Zn2Ir3Gd in P6/mmm, no. 191 | ML-r²SCAN | formation energy per atom -0.49 eV/atom